AcNiScP2 (space group P4/nmm) by ML-r²SCAN → elastic stiffness constant C44 55.7 GPa
CoCaTeO6 (space group P312) by ML-r²SCAN → density of states effective mass for electrons 11.8 m0
Cd2Zr3La2 (space group C2/m) by ML-r²SCAN → solar absorptance of an opaque sample 36.9 %
AgSeH (space group Ama2) by ML-r²SCAN + spin-orbit coupling → conduction-band spin splitting 0.2 meV